Surrogate-model predictions

ML-r²SCAN+rVV10 predicts that a ZnAl2Te4(100) (I-4)/K2UO4(001) (I4/mmm) junction has a work of separation of 0.22 J/m². ML-r²SCAN+rVV10 gives a BaTiO3(100) (P4mm)/ZnAl2Se4(001) (I-4) junction a work of separation of 1.5 J/m². ML-r²SCAN+rVV10 gives Pbcn Mo2C(010) on P42/mnm MgF2(100) (remark: this method failed a lab check: work of separation) a work of separation of 1.13 J/m². ML-r²SCAN+rVV10 gives P63/mmc NiSb(10-11) on P-3m1 CaCd2Sb2(10-11) (remark: this method failed a lab check: work of separation) a work of separation of 1.26 J/m². ML-r²SCAN+rVV10 predicts that a WO3(001) (P4/nmm)/SrZrO3(100) (Pm-3m) junction has a work of separation of 0.5 J/m². ML-r²SCAN+rVV10 predicts that a SmRh(100) (Pm-3m)/Cu3NbS4(100) (P-43m) junction (remark: this method failed a lab check: work of separation) has a work of separation of 2.23 J/m². ML-r²SCAN+rVV10 gives a TaC(100) (Fm-3m)/CaPtO3(010) (Cmcm) junction (remark: this method failed a lab check: work of separation) a work of separation of 1.5 J/m². ML-r²SCAN+rVV10 predicts that a Ca(001) coating on LiTaO3(10−10) (lithium niobate structure) (remark: this method failed a lab check: a work of adhesion's change between two substrates) has a work of separation of 1.4 J/m². ML-r²SCAN+rVV10 predicts that P4/mmm PdHg(110) on Pbcn W2C(111) has a work of separation of 2.84 J/m². ML-r²SCAN+rVV10 gives Fd-3m PrPt2(110) on I4/mmm WSi2(001) a work of separation of 3.57 J/m². ML-r²SCAN+rVV10 gives P6222 NbGe2(10-10) on P4/mmm TiAl(110) a work of separation of 2.85 J/m². ML-r²SCAN+rVV10 gives Tl(0001) on TaN-ended Ta2N(−12−11) (ε-Fe2N structure) (remark: this method has passed no lab check, and failed one on pairs that react) a work of separation of 1.67 J/m². ML-r²SCAN+rVV10 gives a W5Si3(110) (I4/mcm)/TmAu(110) (Pm-3m) junction a work of separation of 3.02 J/m². ML-r²SCAN+rVV10 gives a HoRh(100) (Pm-3m)/Ta2Se(001) (P4/nmm) junction a work of separation of 1.94 J/m². ML-r²SCAN+rVV10 predicts that a Re(10-10) (P63/mmc)/Pt(111) (Fm-3m) junction has a work of separation of 5.35 J/m². ML-r²SCAN+rVV10 predicts that Cmce Ga(001) on Pnma Ni2Si(100) has a work of separation of 2.8 J/m².